Approximate values: calculated results with some random noise added.

In the case of Pm-3m LaAlO3(110) on Pnma CaMnO3(001), the ideal work of separation from approximate r2SCAN+rVV10 is 3.39 J/m².
For tetragonal InGaP₂(001) [zincblende (100)] deposited on cubic PbTiO₃(100), approximate r2SCAN+rVV10 gives the ideal work of separation as 1.19 J/m².
Within the approximate r2SCAN+rVV10 approximation, the ideal work of separation for the interface between Pt(111) and rutile-type SiO₂(100) (remark: this method failed a lab check: a work of adhesion's change between two substrates) takes the value about 0.38 J/m².
According to approximate r2SCAN+rVV10, the ideal work of separation for the interface between In(101) and CdF₂(111) (remark: this method failed a lab check: a work of adhesion's change between two substrates) equals about 0.4 J/m².
The approximate r2SCAN+rVV10 data give the ideal work of separation for Rh(111) on Li2O(111) (antifluorite structure) (remark: this method failed a lab check: a work of adhesion's change between two substrates) as 0.40 J/m².
